Machine-learning estimates, not calculations

Formula; System; Method; Energy lowering upon pairing, As_N(+3) + Zr_Al(+1) → As_N–Zr_Al(+4) [eV]
wurtzite AlN; substitutional As on the N sublattice next to Zr in place of one Al atom; surrogate HSE06; -0.91